The numbers that follow are not calculations or measurements: all are machine-learned estimates of what the specified method would give. Some random noise has been added.

If you need the energy of segregation (dopant at the optimal interface site minus dopant in the semiconductor) for Fe at an interstitial site at the interface that Ge(001) forms with amorphous TiO2 (remark: an idealized interface; a learned potential made the glass), ML-estimated r2SCAN gives -0.8 eV.
The interfacial segregation energy for the amorphous Zn0.7Zr0.3O1.3/Si(001) heterointerface hosting one Al atom in place of a host Si atom (remark: an idealized interface; a learned potential made the glass), according to ML-estimated r2SCAN, is -1.11 eV.
Question: For an interstitial Cu atom at the amorphous Hf0.9Si0.1O1.45N0.36/SiGe(001) interface (remark: an idealized interface; a learned potential made the glass), what is the dopant segregation energy (best interface site relative to the semiconductor interior, negative if the interface is preferred) in ML-estimated r2SCAN? Answer: -0.70 eV.
Going by ML-estimated r2SCAN, the segregation energy (minimum dopant energy over interface sites minus its energy within the semiconductor) for an extra Ni atom between lattice sites at an interface site in the Ca/Si(110) stack (remark: an idealized interface) should be about -1.5 eV.
In the case of Ir(001) deposited over an amount of C equivalent to 0.47 ML on Li2CO3(001) (zabuyelite structure) (remark: not checked against measurements), the relaxed work of separation (impurity left on the energetically preferred surface) from ML-estimated r2SCAN is 0.1 J/m2.
Property: incremental binding energy (separate cluster and interstitial minus the combined complex, all neutral); system: an extra Pd atom between lattice sites held at the Ge4V complex in Si (Fd-3m); ML-estimated HSE06 value: 3.58 eV.
Note on an extra Nb atom between lattice sites at the ErPt3 (relaxed from COD 1524324)/SiGe(001) interface (remark: an idealized interface): segregation energy (negative when the best interface site is more stable than a site inside the semiconductor) with ML-estimated r2SCAN is -1.85 eV.
The ML-estimated HSE06 functional places the cluster binding energy (isolated neutral vacancy and dopants minus the neutral cluster) for a dopant-vacancy complex of composition Be3CV in germanium at 1.9 eV.
As for a single Al interstitial sitting between the ZrGe2 film and the Ge(001) surface (remark: an idealized interface), the segregation energy with ML-estimated r2SCAN comes out at about -2.7 eV.
Property: pairwise binding energy; system: the nearest-neighbour pair of a single As atom replacing Ge and an extra Cr atom between lattice sites in SiGe (F-43m) (remark: all defects neutral); ML-estimated HSE06 value: about 0.29 eV.
For reference, the ML-estimated r2SCAN impurity-modified work of separation for a layer of Sn(100) on a substrate of rhombohedral trifluoride-type AlF3(11-20) with 5.8e14 Cl atoms per square centimetre sandwiched between them (remark: not checked against measurements) is 0.2 J/m2.
The table lists the ML-estimated HSE06 binding energy (energy released when two neutral defects form a neutral pair) for the nearest-neighbour pair of an interstitial Co atom and the F_O substitutional defect in cuprite Cu2O as 1.3 eV.
The short answer is that the ML-estimated HSE06 trap binding energy (last interstitial only, all species neutral, positive if trapped) for the vacancy-dopant cluster In4V in Si (Fd-3m) with the Fe interstitial attached is 2.1 eV.
Entry for an interstitial Ag atom paired with the Pt-on-Ge substitution at nearest-neighbour distance in SiGe, ordered as zinc blende (the real alloy is random): ML-estimated HSE06 defect-pair binding energy (all species neutral, positive for attraction) = 1.4 eV.
When monolayer MoTe2 with the Pt_Te substitutional defect sitting right next to F on the Mo sublattice is treated with ML-estimated HSE06, the pair dissociation energy (energy needed to split the neutral pair into isolated neutral defects) is 2.8 eV.
